Values estimated by a neural network for materials that may not exist (not calculations).

[ML-DFT-r2SCAN] Sr3InTe3Pd6Rh2 in P4/mmm: universal anisotropic index = 0.74
[ML-DFT-r2SCAN] CaTiZn2Ga8Ag4Rh in P1: universal anisotropic index = 0.85
[ML-DFT-r2SCAN] RhPdGa in Pnma: universal anisotropic index = 0.89
[ML-r²SCAN+U] Mg14BeNiO16 in Pmmm: universal anisotropic index = 0.115
[ML-r²SCAN+rVV10] Eu12CrTe13W in Pbca: universal anisotropic index = 0.71
[ML-DFT-r2SCAN] La3Co3Ge5Os2 in P4/nmm: universal anisotropic index = 0.236
[ML-DFT-r2SCAN] Sc3CoMn2 in P4/mmm: universal anisotropic index = 0.268
[ML-DFT-r2SCAN] TiGe2Al in I-4m2: universal anisotropic index = 0.38
[ML-r²SCAN+rVV10] Tl2Au2P2Se6 in C2/m: universal anisotropic index = 2.81
[ML-DFT-r2SCAN] YbAl12Pd2Rh2 in P63/mmc: universal anisotropic index = 0.148
[ML-DFT-r2SCAN] CrCoMg6 in Amm2: universal anisotropic index = 1.96
[ML-DFT-r2SCAN] Cu5Pd in Pmmn: universal anisotropic index = 0.98
[ML-DFT-r2SCAN] La6FeZnGa2 in I4mm: universal anisotropic index = 0.36
[ML-DFT-r2SCAN] Mg2Mo2C in P-3m1: universal anisotropic index = 1.82
[ML-DFT-r2SCAN] KY2Ag2Pd5 in Pmn2_1: universal anisotropic index = 0.54
[ML-DFT-r2SCAN] Y2Ni3RuP4 in P-4m2: universal anisotropic index = 0.144
[ML-DFT-r2SCAN] Zr3Pd3IrIn2 in Amm2: universal anisotropic index = 0.65
[ML-DFT-r2SCAN] AlPt3Sn2 in P2_12_12_1: universal anisotropic index = 0.259
[ML-DFT-r2SCAN] Au2(Se2O5)(SeO3)2 in C2/c: universal anisotropic index = 3.6
[ML-DFT-r2SCAN] Ag6MgSn in P4/mmm: universal anisotropic index = 2.58
[ML-DFT-r2SCAN] MgMn2NbAl2 in P1: universal anisotropic index = 0.67
[ML-DFT-r2SCAN] SrAl2F8 in C2/c: universal anisotropic index = 2.11
[ML-r²SCAN+rVV10] Ca2AlCuSb2 in P-6m2: universal anisotropic index = 0.76
[ML-DFT-r2SCAN] LaMg3Ni8Ir6Rh2 in P2/m: universal anisotropic index = 0.45